crystal, symmetry, method, elastic anisotropy (universal index)
TbRuAsO, P4/nmm, ML-DFT-r2SCAN, 0.97
In2HfS4, P4122, ML-DFT-r2SCAN, 0.99
Sr4Ba3O4Se4, I-42m, ML-DFT-r2SCAN, 0.86
MnNi5, R3m, ML-DFT-r2SCAN, 0.68
Hg2PoSe, Pmmn, ML-r2SCAN+rVV10, 1.75
Hf15Mg5Ti8, P2_1/c, ML-DFT-r2SCAN, 0.45
Ag28RuW8, Pmma, ML-DFT-r2SCAN, 0.69
BaWOF7, C2/m, ML-r2SCAN+rVV10, 2.13
Pb2Be4O7, P6_3mc, ML-DFT-r2SCAN, 0.061
Ni4PtCu4, I4/mmm, ML-DFT-r2SCAN, 1.13
C40H24F4As2O8Rh2, P-1, ML-r2SCAN+rVV10, 4.3
Mg3RhAu2, P4/mmm, ML-DFT-r2SCAN, 1.50
MgNbPd6, P4/mmm, ML-DFT-r2SCAN, 0.65
ScHfPd6, P6_3/mmc, ML-DFT-r2SCAN, 0.146
Co2PtO4, Cmmm, ML-DFT-r2SCAN, 1.65
TaCo3Se4, R-3, ML-DFT-r2SCAN, 1.32
Ba2CoMoO6, I4/mmm, ML-r2SCAN+U, 0.36
SrMnSi2, P2_1/m, ML-DFT-r2SCAN, 0.57
AlHfRhGa, F-43m, ML-DFT-r2SCAN, 4.4
V6Al2P, P-62m, ML-DFT-r2SCAN, 0.37
Pr2Ir2Pb, P4/mbm, ML-DFT-r2SCAN, 0.40
NaYCoNbO6, P2_1, ML-r2SCAN+U, 0.107
Pd3Bi2P, Cmc21, ML-DFT-r2SCAN, 0.41
AgRu6SiAs3, P-6m2, ML-DFT-r2SCAN, 0.219